Estimates only: a machine-learned model predicted what each named method would give, and no value below is a calculation or measurement. Some random noise has been added.

The ML-predicted HSE06 functional places the binding energy of the complex (neutral pair from neutral constituents, > 0 is attractive) for a F–Ag defect pair (F_O–Ag_i) in baddeleyite (zirconium(IV) oxide) at 0.2 eV.
The segregation energy (dopant energy at the best interface site minus that inside the semiconductor) obtained with ML-predicted r2SCAN for the B interstitial at the SiGe(001) face beneath a layer of trivanadium silicide (remark: an idealized interface) is -3.89 eV.
For an extra Fe atom between lattice sites located at the silicon(110)/BaGe$_6$ (relaxed from COD 4341768) boundary (remark: an idealized interface), the best-site segregation energy (interface minus semiconductor interior) at the ML-predicted r2SCAN level of theory is -1.0 eV.
Method: ML-predicted r2SCAN; property: separation energy per unit area (after relaxation, impurity kept on the side that minimizes the energy); structure: silver(111) on tetragonal zirconia-structured hafnium oxide (101) with 2.2 B atoms per square nanometre between them (remark: not checked against measurements); value: 0.5 J m-2.
For F on Si's site next to La on Si's site in zinc-blende SiGe (F-43m, an ordered alloy), the ML-predicted HSE06 complex binding energy for neutral defects (positive if bound) is about 2.7 eV.
